Output of a DFT surrogate for known or invented materials.

[ML-r2SCAN, quasi-harmonic to first order] KFeAlF6 (C2/c): mean linear thermal expansion coefficient at 300 K from r2SCAN = 20.7 ×10⁻⁶ K⁻¹